Surrogate-model predictions for known or invented materials:

| Compound | Symmetry | Case | Theory | Remark | Result |
|---|---|---|---|---|---|
| CaAcReO6 | P312 | - | ML-r2SCAN meta-GGA | - | effective mass of electrons 1.40 m₀ |
| SrMg6Zn2Ni3O12 | Cmce | - | ML-r2SCAN+rVV10 | - | predicted Eg 2.28 eV |
| Te in Rh at 750 K | - | - | ML-r2SCAN meta-GGA | - | free energy of grain boundary segregation -0.91 eV |
| Re(0001) on CeO2(111) | - | - | ML-r2SCAN+rVV10 with HSE06 band edges | - | φBn 0.75 eV |
| Ba2LiSi4BiSe2(001) surface | C2/c | - | ML-r2SCAN+rVV10 | - | E_vac − E_VBM 4.11 eV |
| BaNb2O4(110) surface | Pbcm | from the bulk band edges | ML-r2SCAN meta-GGA | - | E_vac − E_VBM 3.01 eV |
| YRuS3 | Pnma | Ru and Y on each other's sites, charge: 0 | ML-r2SCAN meta-GGA | - | energy cost of swapping two nearby atoms 3.12 eV |
| LaTi3Se3S | I-4m2 | - | ML-HSE06 hybrid DFT | - | predicted Eg 0.00 eV |
| interface of Al0.75Ga0.25As0.875Sb0.125 with Ga0.3125Al0.6875Sb (substrate: AlAs0.25Sb0.75(110)) | - | - | ML-HSE06 + SOC | this method failed a lab check | barrier height for holes going from Al0.75Ga0.25As0.875Sb0.125 to Al0.6875Ga0.3125Sb -0.49 eV |
| RbPd2As2(0001) surface | P-6m2 | - | ML-r2SCAN meta-GGA | - | work function 1.34 eV |
| Mg2Sb4TeSe3S4 | Pnma | (001) surface, from the bulk band edges | ML-HSE06 hybrid DFT | - | E_vac − E_VBM 5.78 eV |
| Mg2PN3(100) surface | P4_2/mnm | - | ML-r2SCAN meta-GGA | - | E_vac − E_VBM 4.15 eV |
| Al2O3 with a Ba3Rh metal gate, with 7 O/nm² at the interface | - | - | ML-r2SCAN meta-GGA | a learned potential made the glass; this method failed a lab check | effective metal work function 3.27 eV |
| Ba10Li6As6S5O33 | C2 | - | ML-r2SCAN+U | - | shear modulus G 28.1 GPa |
| Fm-3m NaCl(100) on Pbam Bi2Al4O9(010), fit 4 | - | - | ML-r2SCAN+rVV10 with HSE06 band edges | - | barrier height for holes going from NaCl to Bi2Al4O9 -0.75 eV |
| Al9P | P4/nmm | - | ML-r2SCAN meta-GGA | - | shear modulus G 36.6 GPa |
| diamond(110) covered by Rh3Se8 | - | - | ML-r2SCAN meta-GGA | - | specific interfacial energy 4.41 J m⁻² |
| TiAl(101) on Li2CO3(001) | - | - | ML-r2SCAN+rVV10 with HSE06 band edges | - | φBn 2.87 eV |
| SrW5Si3 | Pmm2 | - | ML-r2SCAN meta-GGA | - | bulk modulus K 171 GPa |
| Cu3FeSe4 | Pmn2_1 | - | ML-r2SCAN meta-GGA | - | ΔHf -0.26 eV/atom |
| c-BN(110) covered by NbAu2 | - | - | ML-r2SCAN meta-GGA | - | specific interfacial energy 3.69 J m⁻² |
| K4OsO6 | R-3c | vacancy-mediated Os self-diffusion, ion charge: 2, path: the easiest | ML-HSE06 on a learned potential's paths | - | migration barrier 2.07 eV |
| LiSc(CN2)2(310) surface | Pbcn | - | ML-r2SCAN+rVV10 | - | E_vac − E_VBM 6.03 eV |
| Cr on amorphous HfSiO4 | - | - | ML-r2SCAN meta-GGA | a learned potential made the glass; this method failed a lab check | effective metal work function 4.20 eV |